ML-r²SCAN+rVV10 predicts that amorphous As23Si13Se45Te19 (remark: a learned potential made the glass) has an average CN of 2.5.
ML-r²SCAN+rVV10 predicts that amorphous Sb26Ge29Se45 (remark: a learned potential made the glass) has an average CN of 2.9.
ML-r²SCAN+rVV10 gives amorphous As84Ge16 (remark: a learned potential made the glass) an average CN of 3.0.
ML-r²SCAN+rVV10 predicts that amorphous As45Ge34Se21 (remark: a learned potential made the glass) has an average CN of 3.1.
ML-r²SCAN+rVV10 predicts that amorphous Ge6In24Se70 (remark: a learned potential made the glass) has an average CN of 3.2.
ML-r²SCAN+rVV10 gives amorphous Ga26Sb11Se61Te2 (remark: a learned potential made the glass) an average CN of 2.9.
ML-r²SCAN+rVV10 gives amorphous N0.41B0.4H0.19 (2.559 g/cc) (remark: a learned potential made the glass; the potential biases the coordination) an average CN of 3.4.
ML-r²SCAN+rVV10 predicts that amorphous As5Ge52Se43 (remark: a learned potential made the glass) has an average CN of 3.1.
ML-r2SCAN gives amorphous Nb82La11W7 (remark: a learned potential made the glass) an average CN of 12.6.
ML-r²SCAN+rVV10 gives amorphous Ge25Se9Te66 (remark: a learned potential made the glass) an average CN of 2.6.
ML-r²SCAN+rVV10 predicts that amorphous Se12Ta26Te62 (remark: a learned potential made the glass) has an average CN of 4.1.
ML-r2SCAN predicts that amorphous Al78B22 (remark: a learned potential made the glass) has an average CN of 10.2.